The (11-1) surface of V3SbPd13Pt7 (space group C2/m) was studied in ML-DFT-r2SCAN, where its electron work function equals 4.7 eV.
Within ML-r2SCAN+rVV10, a (100) slab of Ti-Ta-Zr compound TiTa<sub>4</sub>Zr<sub>4</sub> (space group I4/mmm, No. 139) is found to have a γ<sub>surf</sub> of 2.2 J m⁻².
Re/Zn site exchange in Zr-Re-Zn compound Zr<sub>6</sub>ReZn<sub>5</sub> (space group Cmmm, No. 65) (charge: 0) was studied in ML-DFT-r2SCAN, where its E<sub>f</sub> (close antisite pair) equals 0.6 eV.
Within ML-r2SCAN+rVV10, monolayer HfSe2 on Ir(100) is found to have a W<sub>ad</sub> (unrelaxed) of 1.5 J m⁻².
Within ML-DFT-r2SCAN, Ba2LiY2FePd (space group R-3m) is found to have an estimated bandgap energy of 0.0 eV.
Within ML-DFT-r2SCAN, NaZr<sub>4</sub>BrO<sub>3</sub> (space group P-6m2, No. 187) is found to have a bulk modulus B of 118 GPa.
Within an ML model of the study of a defect (r2SCAN, against HSE06's band edges), Al on Hf's site in PaHf2O2N3 (space group Cmcm) (remark: further charges may be stable) is found to have a defect formation energy E<sub>f</sub> (E<sub>F</sub> at midgap, most favorable chemical potentials) of 2.5 eV.
Within ML-r2SCAN+rVV10, bilayer TaAs (remark: this method failed a lab check) is found to have a separation energy per unit area of 0.44 J m⁻².